Machine-learning estimates, not calculations

Q: What does surrogate r2SCAN+rVV10 give for a hexagonal Ti(0001)/trigonal SrMg₂N₂(10-11) stack (remark: this method failed a lab check: work of separation)?
A: The work of separation is 1.62 J/m².

Task: estimate the surrogate r2SCAN+rVV10 result for a rhombohedral PtCoO₂(0001)/cubic LaCd(111) stack.
Answer: work of separation 4.6 J/m²

Task: estimate the surrogate r2SCAN+rVV10 result for a tetragonal Nb₅Si₃(100)/tetragonal FePt(001) stack.
Answer: work of separation 4.62 J/m²

Task: estimate the surrogate r2SCAN+rVV10 result for a cubic TbHg(100)/orthorhombic Sr₂Sn(100) stack (remark: this method failed a lab check: work of separation).
Answer: work of separation 1.36 J/m²

Q: What does surrogate r2SCAN+rVV10 give for a cubic ZnSe(100)/tetragonal NdSF(001) stack?
A: The work of separation is 0.87 J/m².

Q: What does surrogate r2SCAN+rVV10 give for a tetragonal CoPt(100)/rhombohedral Sb(01-15) stack?
A: The work of separation is 2.55 J/m².

Q: What does surrogate r2SCAN+rVV10 give for Ir(001) bonded to Zr-ended aluminium diboride-structured ZrB₂(0001) (remark: this method has passed no lab check, and failed one on pairs that react)?
A: The work of separation is 6.74 J/m².

Q: What does surrogate r2SCAN+rVV10 give for a hexagonal Zn(0001)/orthorhombic PtSi(100) stack?
A: The work of separation is 2.02 J/m².

Task: estimate the surrogate r2SCAN+rVV10 result for P63/mmc Zr(0001) on Pnma LaBO3(011) (remark: this method failed a lab check: work of separation).
Answer: work of separation 1.49 J/m²

Q: What does surrogate r2SCAN+rVV10 give for a tetragonal MoSi₂(110)/hexagonal Ti₂AlN(0001) stack?
A: The work of separation is 5.02 J/m².

Q: What does surrogate r2SCAN+rVV10 give for a rhombohedral ZnGeO₃(0001)/rhombohedral Bi₂Se₃(0001) stack?
A: The work of separation is 0.45 J/m².

Task: estimate the surrogate r2SCAN+rVV10 result for a monoclinic ZnSiO₃(110)/orthorhombic Sr₂Si(100) stack.
Answer: work of separation 1.36 J/m²

Q: What does surrogate r2SCAN+rVV10 give for an orthorhombic Pd₇Se₄(010)/cubic TiNiSn(110) stack (remark: this method failed a lab check: work of separation)?
A: The work of separation is 2.89 J/m².

Task: estimate the surrogate r2SCAN+rVV10 result for a rhombohedral NiCl₂(0001)/tetragonal Ba₂PbO₄(110) stack.
Answer: work of separation 0.29 J/m²

Task: estimate the surrogate r2SCAN+rVV10 result for a W(111) [Pm-3n]/cubic YNi₂(100) stack.
Answer: work of separation 4.39 J/m²

Q: What does surrogate r2SCAN+rVV10 give for a cubic CdTe(110)/orthorhombic Sc₂Te₃(001) stack?
A: The work of separation is 0.36 J/m².